Estimates from a network trained on simulations.

| Crystal | Symmetry | System | Theory | Remark | Result |
|---|---|---|---|---|---|
| ScBiSb2S6 | C2 | - | ML-r2SCAN and r2SCAN+rVV10 | - | static dielectric constant κ 34.6 |
| amorphous Fe54B23Co23 | - | - | ML-r²SCAN | a learned potential made the glass | density ρ 7.57 g/cm3 |
| ZnGaAl4 | P4/m | - | ML-r²SCAN | - | predicted band gap 0.00 eV |
| Ag2MnSCl2 | #36 | - | ML-r2SCAN+rVV10 | - | m_e* 0.37 m_0 |
| PdSe2Cl2 | C2/m | - | ML-r2SCAN+rVV10 | - | hole eff. mass 0.76 m_0 |
| Sn-terminated SrSnO3 (010) with a TiN (001) overlayer | - | - | ML-r2SCAN+rVV10 | this method failed a lab check | work of interfacial separation per unit area 2.52 J/m² |
| B6H4N2S3 | #9 | - | ML-HSE | - | predicted band gap 3.76 eV |
| ordered In0.5Al0.5Sb | #160 | aluminum–indium anti-site defect pair, charge: 0 | ML-r2SCAN+rVV10 | - | formation energy of a pair of neighbouring anti-site defects -0.11 eV |
| single-layer α-In2Se3 (tetrahedral In down)/NbS2 | - | - | ML-r2SCAN+rVV10 | - | unrelaxed interfacial cleavage energy 0.26 J/m² |
| C13F13Cl3O4 | #7 | - | ML-r2SCAN+rVV10 | - | hole eff. mass 11.4 m_0 |
| amorphous Sb15As7Hf6Te72 | - | - | ML-r2SCAN+rVV10 | a learned potential made the glass | density ρ 5.87 g/cm3 |
| TiB in contact with O-terminated diamond (100) | - | - | ML-r2SCAN with HSE06 band edges | this method failed a lab check | n-type barrier height 3.22 eV |
| CuGa2GeC2O4F12 | C2/c | (100) surface | ML-r2SCAN+rVV10 | - | ionization energy 8.70 eV |
| pyrochlore La2Sn2O7 (100)/cubic BaO (100) heterojunction | - | - | ML-r2SCAN+rVV10 with HSE06 band edges | - | valence band offset E_v(film) − E_v(substrate) -1.21 eV |
| Pu2Pt3Si5 | #72 | - | ML-r²SCAN | - | G-modulus 71 GPa |
| interface of Sr0.5Pb0.5Zr0.75Ti0.25O3 with CaZrO3, (001) orientation, at the in-plane lattice constant of NdGaO3 | - | - | an ML model of a dielectric-dependent hybrid + spin-orbit coupling | this method failed a lab check | conduction band offset E_c(second layer) − E_c(first layer) 1.43 eV |